Throughout this document, values are a machine-learned model's estimates of what the named functional would produce, not calculations or measurements. Some random noise has been added.

The predicted relaxed work of separation (impurity left on the energetically preferred surface) for Cr(110)/B-terminated aluminium diboride-type ScB2(11-21) with an amount of Cr equivalent to 0.57 ML between film and substrate (remark: this method has passed no lab check, and failed one on pairs that react), using estimated r2SCAN+rVV10, is about 4.1 J/m2.
Question: For Bi on C's site next to W on C's site in C (Fd-3m), what is the binding energy (positive if they attract) (between neutral defects) in estimated HSE06 hybrid DFT? Answer: 3.92 eV.
Estimated bulk-to-interface segregation energy for substitutional Mg at the interface that Ge(110) forms with ErSi (remark: an idealized interface) (estimated r2SCAN meta-GGA): about -1.4 eV.
Question: For a layer of CuAu(101) on a substrate of rock salt-type NaF(001) with C impurities at 2.4e14 cm⁻² sandwiched between them (remark: this method failed a lab check: a work of adhesion's change between two substrates), what is the work of separation after relaxation in estimated r2SCAN+rVV10? Answer: 0.64 J/m2.
In the case of the Zn(i)–Cl(O) pair in wurtzite OZn (#186), the complex binding energy for neutral defects (isolated defects minus complex) from estimated HSE06 hybrid DFT is about -0.81 eV.
With estimated r2SCAN meta-GGA, the segregation energy per dopant atom for substitutional P on the Si site placed at the ZrH-on-Si(110) interface (remark: an idealized interface) is -1.1 eV.
For the capture energy (drop in energy on adding one neutral interstitial to the neutral cluster) of a single Sc interstitial trapped by a vacant site bordered by four As in substitutional positions in Si, estimated HSE06 hybrid DFT yields about 2.52 eV.
Checked the estimated r2SCAN meta-GGA interfacial segregation energy for N on the Si sublattice at the interface that Si(001) forms with TiCu (remark: an idealized interface) and got -2.3 eV.
For reference, the estimated HSE06 hybrid DFT binding energy of the complex for neutral defects (positive = bound) for Mg on Ge's site next to Sb on O's site in alpha-quartz GeO2 (P3121) is about 5.4 eV.
Density functional theory with estimated r2SCAN meta-GGA puts the work of adhesion (energy per area to part the interface into relaxed surfaces, leaving the impurity where the energy is lower) for the Al3Sc(111)-on-anti-CdI2-type Ta2C(0001) interface carrying an amount of C equivalent to 0.19 ML (remark: not checked against measurements) at 3.80 J/m2.
